# Surrogate-model predictions for known or invented materials

Task: estimate the ML-DFT (r2SCAN) result for amorphous Al2O3 with a crystalline Ni3Al overlayer (remark: a learned potential made the glass; this method failed a lab check).
Answer: effective metal work function 4.62 eV

Q: What does ML-DFT (r2SCAN) give for largely disordered Al3Ru on amorphous Al2O3 (remark: a learned potential made the glass; this method failed a lab check)?
A: The effective metal work function is 3.63 eV.

Q: What does ML-DFT (r2SCAN) give for amorphous Al2O3 with an Y3Ca overlayer (remark: a learned potential made the glass; this method failed a lab check)?
A: The effective metal work function is 3.31 eV.

Task: estimate the ML-DFT (r2SCAN) result for amorphous HfSiO4 with a crystalline WZrC2 overlayer (remark: a learned potential made the glass; this method failed a lab check).
Answer: effective metal work function 4.26 eV

Task: estimate the ML-DFT (r2SCAN) result for amorphous ZrO2 with a Pt3Sb overlayer (remark: a learned potential made the glass; this method failed a lab check).
Answer: effective metal work function 4.85 eV

Q: What does ML-DFT (r2SCAN) give for amorphous SiO2 with a RuCr overlayer (remark: a learned potential made the glass; this method failed a lab check)?
A: The effective metal work function is 4.16 eV.

Q: What does ML-DFT (r2SCAN) give for amorphous HfSiO4 with a crystalline NbYC2 overlayer (remark: a learned potential made the glass; this method failed a lab check)?
A: The effective metal work function is 3.94 eV.

Task: estimate the ML-DFT (r2SCAN) result for amorphous Al2O3 with a crystalline AuTc overlayer (remark: a learned potential made the glass; this method failed a lab check).
Answer: effective metal work function 4.82 eV

Task: estimate the ML-DFT (r2SCAN) result for amorphous ZrO2 with a GaRu overlayer (remark: a learned potential made the glass; this method failed a lab check).
Answer: effective metal work function 4.03 eV

Q: What does ML-DFT (r2SCAN) give for Au3Ni on amorphous Al2O3 (remark: a learned potential made the glass; this method failed a lab check)?
A: The effective metal work function is 4.88 eV.

Q: What does ML-DFT (r2SCAN) give for crystalline OsW on amorphous Al2O3 (remark: a learned potential made the glass; this method failed a lab check)?
A: The effective metal work function is 4.67 eV.

Q: What does ML-DFT (r2SCAN) give for amorphous Al2O3 with a crystalline NbYN2 overlayer (remark: a learned potential made the glass; this method failed a lab check)?
A: The effective metal work function is 3.27 eV.